Machine-learning estimates, not calculations

Crystal; Theory; Remark; Separation work [J/m²]
V2GaC(0001) (P63/mmc) on top of PdHg(101) (P4/mmm); ML-estimated r2SCAN+rVV10; -; 3.9
NbRu(111) (P4/mmm) on top of Cu3Sn(100) (Pmmn); ML-estimated r2SCAN+rVV10; -; 3.6
P42/mnm CoGa3(001) on Cmcm NiB(010); ML-estimated r2SCAN+rVV10; -; 2.7
NdZn(100) (Pm-3m) on top of CuCl(110) (F-43m); ML-estimated r2SCAN+rVV10; this method failed a lab check: work of separation; 2.2
P3121 Te(10-10) on Pnma LaYO3(100); ML-estimated r2SCAN+rVV10; -; 0.7
Im-3m Ta(110) on Fdd2 PtF4(010); ML-estimated r2SCAN+rVV10; this method failed a lab check: work of separation; 6.2
Re(0001) (P63/mmc) on top of ScPd3(111) (Pm-3m); ML-estimated r2SCAN+rVV10; -; 4.5
NiB(010) (Cmcm) on top of CaPdF6(11-20) (R-3); ML-estimated r2SCAN+rVV10; this method failed a lab check: work of separation; 1.1